Machine-learning estimates, not calculations

ML-predicted r2SCAN+rVV10 predicts that WB(112) (α-MoB type) covered by Al(001) (remark: this method has passed no lab check, and failed one on pairs that react) has a separation work of 3.02 J/m2.
ML-predicted r2SCAN+rVV10 gives Sc3InN(110) grown on CuAu(110) an ideal work of separation (W_sep) of 2.75 J/m2.
ML-predicted r2SCAN+rVV10 gives AgCuS(110) grown on Cu3TaSe4(110) an ideal work of separation (W_sep) of 1.01 J/m2.
ML-predicted r2SCAN+rVV10 predicts that Tc(10-10) grown on CoSn(0001) has an ideal work of separation (W_sep) of 5 J/m2.
ML-predicted r2SCAN+rVV10 gives Cr5B3(101) grown on YRh2(110) an ideal work of separation (W_sep) of 4.78 J/m2.
ML-predicted r2SCAN+rVV10 gives Pm-3n Cr3Si(100) on I4/mcm Mo5Ge3(100) an ideal work of separation (W_sep) of 3.52 J/m2.
ML-predicted r2SCAN+rVV10 predicts that LaZn(110) grown on PdCu3(100) has an ideal work of separation (W_sep) of 2.99 J/m2.
ML-predicted r2SCAN+rVV10 predicts that BaSnO3(110) grown on InGaO3(11-20) has an ideal work of separation (W_sep) of 1.78 J/m2.
ML-predicted r2SCAN+rVV10 gives Cmcm ZrGe2(001) on P42/mnm IrO2(100) an ideal work of separation (W_sep) of 3.24 J/m2.
ML-predicted r2SCAN+rVV10 predicts that Y2C3(100) grown on cubic SrZrO3(100) (remark: this method failed a lab check: work of separation) has an ideal work of separation (W_sep) of 1.8 J/m2.
ML-predicted r2SCAN+rVV10 gives MoB2(10−14) (rhombohedral MoB2 type) covered by Cr(110) (remark: this method has passed no lab check, and failed one on pairs that react) a separation work of 4.37 J/m2.
ML-predicted r2SCAN+rVV10 predicts that rhombohedral MoS2(0001) grown on ZrS2(0001) has an ideal work of separation (W_sep) of 0.28 J/m2.
ML-predicted r2SCAN+rVV10 gives Mo(110) grown on LaMg2(110) an ideal work of separation (W_sep) of 2.85 J/m2.
ML-predicted r2SCAN+rVV10 predicts that Fm-3m Ir(110) on I4/mcm W5Si3(110) has an ideal work of separation (W_sep) of 5.61 J/m2.
ML-predicted r2SCAN+rVV10 gives NiCl2(0001) grown on LaNbO4(110) an ideal work of separation (W_sep) of 0.36 J/m2.
ML-predicted r2SCAN+rVV10 gives V(110) grown on CaPtO3(010) (remark: this method failed a lab check: work of separation) an ideal work of separation (W_sep) of 6.45 J/m2.
ML-predicted r2SCAN+rVV10 gives P63/mmc Mg(10-10) on Pm-3m CsBr(110) (remark: this method failed a lab check: work of separation) an ideal work of separation (W_sep) of 0.23 J/m2.
ML-predicted r2SCAN+rVV10 gives Ac(110) grown on WC(10-10) an ideal work of separation (W_sep) of 2.84 J/m2.
ML-predicted r2SCAN+rVV10 gives SrMoO4(001) grown on YScO3(100) an ideal work of separation (W_sep) of 1.14 J/m2.
ML-predicted r2SCAN+rVV10 predicts that Ta4AlC3(0001) grown on MgBr2(0001) (remark: this method failed a lab check: work of separation) has an ideal work of separation (W_sep) of 0.17 J/m2.
ML-predicted r2SCAN+rVV10 gives YPt2(111) grown on PdSb2(111) an ideal work of separation (W_sep) of 2.78 J/m2.
ML-predicted r2SCAN+rVV10 gives VH2(111) grown on bcc W(110) an ideal work of separation (W_sep) of 4.64 J/m2.
ML-predicted r2SCAN+rVV10 gives ErAuSn(110) grown on AlTaO4(010) an ideal work of separation (W_sep) of 1.47 J/m2.
ML-predicted r2SCAN+rVV10 predicts that I41/amd Sn(110) on P42/mnm CrO2(101) has an ideal work of separation (W_sep) of 1.27 J/m2.